Machine-learning estimates, not calculations

When Fe_W–K_W in 2H-tungsten(IV) sulfide is calculated with ML-predicted HSE06 (remark: shallow levels aren't counted), the transition level above valence band (-2/-3) is 1.22 eV.